Estimated by a model fitted to DFT

Q: What does ML-r²SCAN+rVV10 give for Cmcm YGe3(010) on Im-3m Li(110)?
A: The interfacial work of separation is 2.28 J/m^2.

Task: estimate the ML-r²SCAN+rVV10 result for the Al2O3(100) (β-gallia type)/TiN(001) interface (remark: this method failed a lab check: a work of adhesion's change between two substrates).
Answer: interfacial work of separation 0.61 J/m^2